# Output of a DFT surrogate for materials that may not exist (not first-principles results)

ML-r2SCAN with HSE06 band edges predicts that a fluorine-for-selenium substitution in aluminum selenide (Al$_2$Se$_3$) (Cc) (remark: further charges may be stable) has an acceptor level (0/-) above E$_v$ of 2.00 eV.